K3Ga2As2 (R-3m), (11-23) surface | ML-r²SCAN+rVV10 | work function 2.55 eV
In<sub>0.3125</sub>Ga<sub>0.6875</sub>As<sub>0.75</sub>P<sub>0.25</sub>/Mg<sub>0.25</sub>Zn<sub>0.75</sub>Se interface on a (001) AlAs<sub>0.4375</sub>P<sub>0.5625</sub> substrate | ML-HSE06+SOC (remark: this method failed a lab check) | electron barrier from the first layer into the second 0.22 eV
ytterbium/3C-SiC(001) interface | ML-r²SCAN with HSE06 band edges (remark: this method failed a lab check) | electron barrier 0.45 eV
La9SiSbTeS6 (P2/m) | ML-r²SCAN+rVV10 | shear modulus 40.0 GPa